Machine-learning estimates, not calculations

With ML-estimated r2SCAN+rVV10, we obtain for P3121 GaPO4(0001) on Pnma SrCaSi(001) a work of separation of 2.93 J/m².
Calculations on Pd (100) [Fm-3m] on top of ThO2 (111) [Fm-3m] with ML-estimated r2SCAN+rVV10 (remark: this method failed a lab check: work of separation) yield a work of separation of 1.39 J/m².
With ML-estimated r2SCAN+rVV10, we obtain for HfZrO4 (001) [P-1] [baddeleyite (001)] on top of SmSF (001) [P4/nmm] a work of separation of 0.93 J/m².
With ML-estimated r2SCAN+rVV10, we obtain for ScSb (100) [Fm-3m] on top of CaTe (100) [Fm-3m] (remark: this method failed a lab check: work of separation) a work of separation of 0.36 J/m².
With ML-estimated r2SCAN+rVV10, we obtain for GaP (110) [F-43m] on top of Cu3NbS4 (110) [P-43m] a work of separation of 0.95 J/m².
Calculations on Pm-3m SrHg(110) on Im-3m V(100) with ML-estimated r2SCAN+rVV10 yield a work of separation of 1.92 J/m².
Calculations on Fm-3m CdF2(110) on Fm-3m Na2S(110) with ML-estimated r2SCAN+rVV10 yield a work of separation of 1.1 J/m².
Calculations on P-6m2 ZrTe(10-11) on Pnma NiSi(111) with ML-estimated r2SCAN+rVV10 yield a work of separation of 2.77 J/m².
With ML-estimated r2SCAN+rVV10, we obtain for HfTe3 (001) [P21/m] on top of SrPd2 (100) [Fd-3m] a work of separation of 1.53 J/m².
With ML-estimated r2SCAN+rVV10, we obtain for Co2AlSi2 (0001) [P-3m1] on top of Li (100) [Im-3m] a work of separation of 2.58 J/m².
Calculations on IrO2 (110) [P42/mnm] on top of CuSe2 (101) [Pnnm] with ML-estimated r2SCAN+rVV10 yield a work of separation of 1.26 J/m².
Calculations on Cu (100) [Fm-3m] on top of Ca2Si (100) [Pnma] with ML-estimated r2SCAN+rVV10 (remark: this method failed a lab check: work of separation) yield a work of separation of 1.47 J/m².
Calculations on Pd3S (001) [Cmcm] on top of NaF (100) [Fm-3m] with ML-estimated r2SCAN+rVV10 (remark: this method failed a lab check: work of separation) yield a work of separation of 0.46 J/m².
Calculations on CuSe2 (101) [Pnnm] on top of InAs (100) [F-43m] with ML-estimated r2SCAN+rVV10 (remark: this method failed a lab check: work of separation) yield a work of separation of 1.13 J/m².
Calculations on Fm-3m Au(110) on I4/mmm Ba2HfS4(001) with ML-estimated r2SCAN+rVV10 (remark: this method failed a lab check: work of separation) yield a work of separation of 1.01 J/m².
Calculations on P63/mmc Lu(10-10) on R-3m HgIn(11-20) with ML-estimated r2SCAN+rVV10 yield a work of separation of 2.46 J/m².
Calculations on W5Si3 (100) [I4/mcm] on top of LiTl (110) [Pm-3m] with ML-estimated r2SCAN+rVV10 yield a work of separation of 1.86 J/m².
Calculations on Co (0001) [P63/mmc] on top of HgPo (100) [Fm-3m] with ML-estimated r2SCAN+rVV10 yield a work of separation of 2.07 J/m².
With ML-estimated r2SCAN+rVV10, we obtain for LiCl (100) [Fm-3m] on top of Cu2CdSnS4 (001) [I-42m] a work of separation of 0.26 J/m².
With ML-estimated r2SCAN+rVV10, we obtain for P63/mmc ZrNi3(0001) on I-42d ZnCN2(100) (remark: this method failed a lab check: work of separation) a work of separation of 1.53 J/m².
With ML-estimated r2SCAN+rVV10, we obtain for Zr (0001) [P63/mmc] on top of YPt3 (100) [Pm-3m] a work of separation of 5.71 J/m².
Calculations on Re (0001) [P63/mmc] on top of Co2Si (101) [Pnma] with ML-estimated r2SCAN+rVV10 yield a work of separation of 5.3 J/m².
With ML-estimated r2SCAN+rVV10, we obtain for TaN (11-20) [P-62m] on top of NdTe (100) [Fm-3m] a work of separation of 1.71 J/m².
Calculations on DyH2 (111) [Fm-3m] on top of Hf2Te (001) [C2/m] with ML-estimated r2SCAN+rVV10 yield a work of separation of 1.27 J/m².